Properties predicted by machine learning (not first-principles results)

1. Sc₅Si₃/ZnO(101̄0): ML-r2SCAN with HSE06 band edges (remark: this method failed a lab check) electron barrier -0.25 eV
2. Pt₂Sn₃/ZnO(101̄0): ML-r2SCAN with HSE06 band edges (remark: this method failed a lab check) electron barrier 0.05 eV
3. V₂AlC/GaSb(001): ML-r2SCAN with HSE06 band edges (remark: this method failed a lab check) electron barrier 0.33 eV
4. Be₄B/3C-SiC(001): ML-r2SCAN with HSE06 band edges (remark: this method failed a lab check) electron barrier 0.20 eV
5. YIn₃/6H-SiC(0001̄): ML-r2SCAN with HSE06 band edges (remark: this method failed a lab check) electron barrier 2.09 eV
6. La₂Sb/AlGaAs₂(001): ML-r2SCAN with HSE06 band edges (remark: this method failed a lab check) electron barrier 0.51 eV
7. TaV₂/SiGe(001): ML-r2SCAN with HSE06 band edges (remark: this method failed a lab check) electron barrier 0.61 eV
8. NiGa on 4H-SiC(0001): ML-r2SCAN with HSE06 band edges (remark: this method failed a lab check) electron barrier 1.36 eV
9. VSb₂/H-terminated diamond(110): ML-r2SCAN with HSE06 band edges (remark: this method failed a lab check) electron barrier 4.91 eV
10. ScNi₅/Si(111): ML-r2SCAN with HSE06 band edges (remark: this method failed a lab check) electron barrier 0.46 eV
11. NiGa/ZnO(0001): ML-r2SCAN with HSE06 band edges (remark: this method failed a lab check) electron barrier 0.20 eV
12. CuAl2 on 4H-SiC(000-1): ML-r2SCAN with HSE06 band edges (remark: this method failed a lab check) electron barrier 2.34 eV
13. PtSi on GaN(000-1): ML-r2SCAN with HSE06 band edges (remark: this method failed a lab check) electron barrier 0.70 eV
14. Ta₂AlC/BP(001): ML-r2SCAN with HSE06 band edges (remark: this method failed a lab check) electron barrier 0.90 eV
15. NbMnGe on c-BN(110): ML-r2SCAN with HSE06 band edges (remark: this method failed a lab check) electron barrier 3.02 eV
16. RhGa/CdS(0001): ML-r2SCAN with HSE06 band edges (remark: this method failed a lab check) electron barrier 0.30 eV